Machine-learning estimates, not calculations

Formula & Space group & Case & Theory & Remark & Result \\
\hline
3C-silicon carbide & - & K–N complex (K$_\text{i}$–N$_\text{C}$) & ML-predicted hybrid DFT (HSE06) & - & association energy (neutral defects, isolated defects minus complex) -0.16 eV \\
theta-alumina & - & Se–C complex (Se$_\text{O}$–C$_\text{Al}$) & ML-hybrid DFT (HSE06) & - & association energy ((C$_\text{Al}$–Se$_\text{O}$)[+3] from C$_\text{Al}$[+1] + Se$_\text{O}$[+2], isolated defects minus complex) 0.86 eV \\
β-silicon nitride & P6$_{3}$/m & Ca–Ag complex (Ca$_\text{Si}$–Ag$_\text{Si}$) & surrogate hybrid DFT (HSE06) & shallow levels aren't counted & charge-state transition level (-4/-3) referenced to the VBM 3.08 eV \\
monoclinic HfZrO$_{4}$ (HZO) & Pc & Se–Ge complex (Se$_\text{O}$–Ge$_\text{Zr}$), ordered alloy & ML-estimated hybrid DFT (HSE06) & - & association energy ((Ge$_\text{Zr}$–Se$_\text{O}$)[+8] from Ge$_\text{Zr}$[+1] + Se$_\text{O}$[+6] + h⁺, isolated defects minus complex) 1.47 eV \\
beta-Ga2O3 & C2/m & As on Ga's site next to N on O's site & ML-hybrid DFT (HSE06) & - & association energy ((As$_\text{Ga}$–N$_\text{O}$)[+2] from As$_\text{Ga}$[+2] + N$_\text{O}$[0], isolated defects minus complex) 0.28 eV \\
hafnon (hafnium silicate) & - & Na–B complex (Na$_\text{Hf}$–B$_\text{Hf}$) & ML-estimated hybrid DFT (HSE06) & - & association energy (n-type limit, E$_{F}$ = E$_{c}$, isolated defects minus complex) -1.86 eV \\
SiO2 & P3221 & Sb migration by the interstitial mechanism, α-quartz, charge +5 & ML-DFT (r2SCAN) & - & migration barrier 1.3 eV \\
HfO2 & Pca21 & In on Hf's site next to Sr on Hf's site & ML-estimated hybrid DFT (HSE06) & shallow levels aren't counted & charge-state transition level (-3/-1) referenced to the VBM 1.54 eV \\
zinc-blende indium phosphide & - & vacancy-mediated C diffusion on the P sublattice, charge state 0 & estimated DFT (r2SCAN) & - & migration barrier 2.24 eV \\
wurtzite aluminum nitride & P6$_{3}$mc & Sr–Fe complex (Sr$_\text{Al}$–Fe$_\text{Al}$) & estimated hybrid DFT (HSE06) & - & association energy ((Fe$_\text{Al}$–Sr$_\text{Al}$)[+1] from Fe$_\text{Al}$[0] + Sr$_\text{Al}$[+1], isolated defects minus complex) 0.46 eV \\
tetragonal zirconia & - & migration of the Ag interstitial, charge state +1 & ML-predicted DFT (r2SCAN) & - & migration barrier 1.51 eV \\
wurtzite gallium nitride & - & O–C complex (O$_\text{i}$–C$_\text{N}$) & ML-hybrid DFT (HSE06) & - & association energy ((C$_\text{N}$–O$_\text{i}$)[+5] from C$_\text{N}$[+3] + O$_\text{i}$[+1] + h⁺, isolated defects minus complex) 2.79 eV \\